tetragonal Cu2MgSnSe4 (copper magnesium tin selenide) in No. 82, dysprosium substitutional on magnesium (Dy_Mg)
functional: ML-DD-RSH-CAM
remark: further charges may be stable; 4f levels left out
(+/0) thermodynamic transition level above the valence band edge: 1.48 eV

hexagonal AgRb5P2 in No. 194, barium substitutional on rubidium (Ba_Rb)
functional: ML-DFT-HSE06
remark: further charges may be stable
(+/0) thermodynamic transition level above the valence band edge: 1.00 eV